Estimated by a model fitted to DFT

Within ML-r2SCAN+rVV10, the interface between Ni(111) and FeSi-type CoSi(110) (remark: this method has passed no lab check, and failed one on pairs that react) is found to have a work of separation of 3.9 J/m².

Within ML-r2SCAN+rVV10, an InTe(100)/HfTe3(001) junction is found to have a work of separation of 0.41 J/m².

R-3 Ba2BiSbO6(10-11) on Pnnm OsP2(010) was studied in ML-r2SCAN+rVV10, where its work of separation equals 0.62 J/m².

Within ML-r2SCAN+rVV10, a Rh(100)/ZrTe3(10-1) junction is found to have a work of separation of 2.78 J/m².

Within ML-r2SCAN+rVV10, Fd-3m YPt2(100) on Im-3m K(111) is found to have a work of separation of 1.22 J/m².

an YGe(010)/K2Se(110) junction was studied in ML-r2SCAN+rVV10 (remark: this method failed a lab check: work of separation), where its work of separation equals 0.6 J/m².

a CaSe(100)/Ge(111) junction was studied in ML-r2SCAN+rVV10, where its work of separation equals 0.68 J/m².

a NdS(100)/TiC(100) junction was studied in ML-r2SCAN+rVV10, where its work of separation equals 1.26 J/m².

an AlGaN2(010) [wurtzite (10-10)]/TeO3(01-12) junction was studied in ML-r2SCAN+rVV10, where its work of separation equals 1.83 J/m².

Within ML-r2SCAN+rVV10, a Ni3N(0001)/SnO2(101) junction (remark: this method failed a lab check: work of separation) is found to have a work of separation of 2.45 J/m².

a PdCoO2(0001)/CaPtF6(01-12) junction was studied in ML-r2SCAN+rVV10 (remark: this method failed a lab check: work of separation), where its work of separation equals 1.42 J/m².

Within ML-r2SCAN+rVV10, the interface between AgMg(110) and ζ-Fe2N-type Mo2C(111) (remark: this method has passed no lab check, and failed one on pairs that react) is found to have a work of separation of 2.42 J/m².